# Values estimated by a neural network for materials that may not exist

We ran ML-r²SCAN on beta-cobalt sulfate and found that its modulus of rigidity is 44.5 GPa.
We ran ML-r²SCAN on In4(P2O7)3 [C2, No. 5] and found that its modulus of rigidity is 39.4 GPa.